# Neural-network predictions for real and hypothetical materials

When Fr2LiInCl6 [Fm-3m] is calculated with ML-r2SCAN+rVV10, the energy separation between the two lowest conduction bands is 3.33 eV.
When AgAu<sub>5</sub>S<sub>8</sub> [R-3m] is calculated with ML-r2SCAN, the Young's modulus is 36.1 GPa.
We ran ML-r2SCAN and r2SCAN+rVV10 on CsPrMgTe<sub>3</sub> [Cmcm] and found that its RI is 2.35.
We ran ML-r2SCAN on Ti<sub>3</sub>Al<sub>2</sub>GaNi<sub>12</sub> [P3] and found that its Im ε<sub>inter</sub> at ħω = 1.25 eV is 39.3.